Machine-learning estimates, not calculations

| Formula | System | Method | Binding energy (positive if they attract) (Fermi level at the conduction band's bottom) [eV] |
|---|---|---|---|
| monoclinic HfO2 | potassium atom occupying a hafnium site beside fluorine at an oxygen site | ML-HSE06 | 1.27 |